Rough figures, taken from calculations and perturbed at random

With approximate HSE06, we obtain for the S_O-F_i associate in baddeleyite-type HfO2 (remark: S_O–F_i can rearrange into a lower defect; F_i can rearrange into a lower defect) a binding energy of the complex (positive = bound) for S_O[0] + F_i[−1] -> (S_O-F_i)[−1] of 0.74 eV.